Estimated by a model fitted to DFT

We ran ML-estimated HSE06 on interstitial hafnium diffusion in YF3 [Pnma] (orthorhombic, charge +4) and found that its hopping barrier for long-range diffusion is 2.3 eV.

We ran ML-estimated HSE06 on the +2 state of S(i) in bulk 2H-WSe2 and found that its kinetic barrier to long-range diffusion is 1.23 eV.

We ran surrogate HSE06 on substitutional Fe on the Ge sublattice diffusing with a Ge vacancy [+3] in germanium and found that its migration enthalpy is 1.16 eV.

We ran estimated r2SCAN on La in interstitial configuration with charge +1 in AlAs [F-43m] (zinc-blende) and found that its migration barrier is 1.48 eV.

When Sb interstitial, q = +3 in Sc2O3 [Ia-3] (bixbyite) is calculated with surrogate r2SCAN, the migration energy is 1.87 eV.

When germanium migration by the interstitial mechanism in BN [F-43m] (zinc-blende, charge 0) is calculated with surrogate r2SCAN, the migration enthalpy is 1.82 eV.

We ran estimated r2SCAN on the -3 state of substitutional Sb on the Zr sublattice diffusing with a Zr vacancy in ZrO2 [P42/nmc] (tetragonal) and found that its activation energy for migration is 3.06 eV.

We ran ML-HSE06 on P_La–V_La pair in the -1 charge state in La2O3 [P-3m1] (hexagonal) and found that its rate-limiting migration barrier is 2.37 eV.